Machine-learning estimates for possibly hypothetical materials (not simulated directly)

Compound, Theory, Remark, Result
Sc2Se3 (001)/rhombohedral Al2O3 (0001) heterojunction, ML-r2SCAN+rVV10 with HSE06 band edges, -, valence band offset (Sc2Se3 relative to Al2O3) 2.88 eV
C2/c PrNbO4(110) on P3221 SiO2(10-10), ML-r2SCAN+rVV10 with HSE06 band edges, 4f levels left out, valence band offset (PrNbO4 relative to SiO2) 0.98 eV
tetragonal BaTiO3 (110)/Ag2ZnSnS4 (001) heterojunction, ML-r2SCAN+rVV10 with HSE06 band edges, -, valence band offset (BaTiO3 relative to Ag2ZnSnS4) -2.05 eV
SnO2 (100)/YVO4 (110) heterojunction, ML-r2SCAN+rVV10 with HSE06 band edges, -, valence band offset (SnO2 relative to YVO4) 0.17 eV
rhombohedral Ga2O3 (01-12)/Ta3N5 (001) heterojunction, ML-r2SCAN+rVV10 with HSE06 band edges, -, valence band offset (Ga2O3 relative to Ta3N5) -2.00 eV
Ba2MgWO6 (100)/SrBi2Ta2O9 (100) heterojunction, ML-r2SCAN+rVV10 with HSE06 band edges, -, valence band offset (Ba2MgWO6 relative to SrBi2Ta2O9) -0.04 eV
"SrV2O6 (100)/GaAs (111)B heterojunction, coincidence cell 2", ML-r2SCAN+rVV10 with HSE06 band edges, -, valence band offset (SrV2O6 relative to GaAs) -3.77 eV
Pnma CaSnO3(001) on P-3m1 PtO2(0001), ML-r2SCAN+rVV10 with HSE06 band edges, -, valence band offset (CaSnO3 relative to PtO2) -0.55 eV
NdGaO3 (110)/LaGaO3 (110) heterojunction, ML-r2SCAN+rVV10 with HSE06 band edges, 4f levels left out, valence band offset (NdGaO3 relative to LaGaO3) -0.11 eV
ZnWO4 (010)/LaP (100) heterojunction, ML-r2SCAN+rVV10 with HSE06 band edges, -, valence band offset (ZnWO4 relative to LaP) -3.71 eV
ZnSiN2 (120)/RuP2 (001) heterojunction, ML-r2SCAN+rVV10 with HSE06 band edges, -, valence band offset (ZnSiN2 relative to RuP2) -1.88 eV
P63mc GaN(10-10) on Pnma MgB4(001), ML-r2SCAN+rVV10 with HSE06 band edges, -, valence band offset (GaN relative to MgB4) -2.45 eV
KNdTe2 (10-14)/Ge (100) heterojunction, ML-r2SCAN+rVV10 with HSE06 band edges, 4f levels left out, valence band offset (KNdTe2 relative to Ge) -1.08 eV
La3TaO7 (110)/LaYO3 (100) heterojunction, ML-r2SCAN+rVV10 with HSE06 band edges, -, valence band offset (La3TaO7 relative to LaYO3) 0.46 eV
CsAuCl3 (001)/Ba4As2O (001) heterojunction, ML-r2SCAN+rVV10 with HSE06 band edges, -, valence band offset (CsAuCl3 relative to Ba4As2O) -0.84 eV
SrZn2P2 (10-11)/ZnO (0001)A heterojunction, ML-r2SCAN+rVV10 with HSE06 band edges, -, valence band offset (SrZn2P2 relative to ZnO) 2.24 eV
LiOH (001)/CuInS2 (110) heterojunction, ML-r2SCAN+rVV10 with HSE06 band edges, -, valence band offset (LiOH relative to CuInS2) -1.83 eV
"NaMgAs (001)/cubic SrZrO3 (100) heterojunction, coincidence cell 3", ML-r2SCAN+rVV10 with HSE06 band edges, -, valence band offset (NaMgAs relative to SrZrO3) 2.42 eV
ScNiSb (110)/BiInO3 (010) heterojunction, ML-r2SCAN+rVV10 with HSE06 band edges, -, valence band offset (ScNiSb relative to BiInO3) 2.52 eV
Zn3P2 (100)/CuCrO2 (1-102) heterojunction, ML-r2SCAN+rVV10 with HSE06 band edges, -, valence band offset (Zn3P2 relative to CuCrO2) 1.21 eV
R-3m RbLaO2(0001) on P2/c GdTaO4(001), ML-r2SCAN+rVV10 with HSE06 band edges, 4f levels left out, valence band offset (RbLaO2 relative to GdTaO4) 4.60 eV
cubic C (110)/Cu2ZnGeTe4 (001) heterojunction, ML-r2SCAN+rVV10 with HSE06 band edges, -, valence band offset (C relative to Cu2ZnGeTe4) -1.27 eV
SrHCl (001)/CaZn2As2 (10-11) heterojunction, ML-r2SCAN+rVV10 with HSE06 band edges, -, valence band offset (SrHCl relative to CaZn2As2) -3.44 eV
"cubic SrZrO3 (110)/Ba2PdF6 (100) heterojunction, coincidence cell 2", ML-r2SCAN+rVV10 with HSE06 band edges, -, valence band offset (SrZrO3 relative to Ba2PdF6) 0.67 eV
R-3m NaYS2(0001) on P-6m2 InSe(0001), ML-r2SCAN+rVV10 with HSE06 band edges, -, valence band offset (NaYS2 relative to InSe) 0.98 eV
XeF4 (100)/AlNbO4 (001) heterojunction, ML-r2SCAN+rVV10 with HSE06 band edges, -, valence band offset (XeF4 relative to AlNbO4) -1.06 eV
NaHF2 (01-12)/GaBO3 (10-14) heterojunction, ML-r2SCAN+rVV10 with HSE06 band edges, -, valence band offset (NaHF2 relative to GaBO3) -1.97 eV
cubic ZnS (110)/GdTaO4 (001) heterojunction, ML-r2SCAN+rVV10 with HSE06 band edges, 4f levels left out, valence band offset (ZnS relative to GdTaO4) 2.22 eV
R-3m GeSb2Te4(0001) on R3c LiTaO3(11-20), ML-r2SCAN+rVV10 with HSE06 band edges, -, valence band offset (GeSb2Te4 relative to LiTaO3) 3.70 eV
SrF2 (110)/BiOF (001) heterojunction, ML-r2SCAN+rVV10 with HSE06 band edges, -, valence band offset (SrF2 relative to BiOF) -1.69 eV
Fm-3m K2SnCl6(100) on R-3c Ba3W2O9(11-20), ML-r2SCAN+rVV10 with HSE06 band edges, -, valence band offset (K2SnCl6 relative to Ba3W2O9) -1.12 eV
Zn3P2 (101)/tetragonal BaTiO3 (100) heterojunction, ML-r2SCAN+rVV10 with HSE06 band edges, -, valence band offset (Zn3P2 relative to BaTiO3) 3.00 eV